Properties predicted by machine learning for possibly hypothetical materials (not calculations):

ML-PBEsol run on BiSi₂Zr₅ (space group C2/m) finished: formation energy = -0.71 eV/atom
ML-r²SCAN+U run on BaCe₂O₁₆SrV₄ (space group P1̄) finished: formation energy = -3.01 eV/atom